amorphous In56Ge27Sn13Zn4 oxide / ML-r2SCAN+rVV10 (remark: a learned potential made the glass) / Young's modulus: 101 GPa
amorphous Ti34Si28La21Mg17 oxide / ML-r2SCAN+rVV10 (remark: a learned potential made the glass) / Young's modulus: 95 GPa
amorphous Ge0.25Si0.1Se0.65 / ML-r2SCAN+rVV10 (remark: a learned potential made the glass) / Young's modulus: 15.7 GPa
amorphous Si0.5Li0.4Sr0.06Y0.04O1.32 / ML-r2SCAN+rVV10 (remark: a learned potential made the glass) / Young's modulus: 70 GPa
amorphous aluminum silicon magnesium zirconium oxynitride (Si/(Al+Si+Mg+Zr) = 0.31, Mg/(Al+Si+Mg+Zr) = 0.13, Zr/(Al+Si+Mg+Zr) = 0.13, N/(N+O) = 0.5) / ML-r2SCAN+rVV10 (remark: a learned potential made the glass) / Young's modulus: 168 GPa
amorphous Hf0.68P0.22Al0.1O2.06 / ML-r2SCAN+rVV10 (remark: a learned potential made the glass) / Young's modulus: 114 GPa
amorphous Zr0.18Ge0.32Te0.5 / ML-r2SCAN+rVV10 (remark: a learned potential made the glass) / Young's modulus: 33.0 GPa
amorphous W49B31Ge20 oxide / ML-r2SCAN+rVV10 (remark: a learned potential made the glass) / Young's modulus: 36.0 GPa
amorphous Fe0.61Lu0.14B0.25 / ML-r2SCAN (remark: a learned potential made the glass; the modulus is about 15% above a fully relaxed glass's) / Young's modulus: 141 GPa
amorphous Ga0.43Te0.05Se0.49S0.03 / ML-r2SCAN+rVV10 (remark: a learned potential made the glass) / Young's modulus: 40.4 GPa
amorphous In0.51Ge0.4Zr0.09O1.745 / ML-r2SCAN+rVV10 (remark: a learned potential made the glass) / Young's modulus: 97 GPa
amorphous Fe0.46Co0.38Ti0.1Nb0.06 / ML-r2SCAN (remark: a learned potential made the glass; the modulus is about 15% above a fully relaxed glass's) / Young's modulus: 148 GPa